Values estimated by a neural network for known or invented materials:

When TaAl3 on Si(001), with segregated Sb is calculated with ML-r2SCAN with HSE06 band edges (remark: this method failed a lab check), the n-type SBH is 0.30 eV.
When an YIn/H-terminated diamond(001) Schottky contact is calculated with ML-r2SCAN with HSE06 band edges (remark: this method failed a lab check), the n-type SBH is 3.76 eV.